compound	space group	functional	interband part of Im ε(ω) at a photon energy of 1.5 eV
FePdB	P4/nmm	ML-r²SCAN	27.5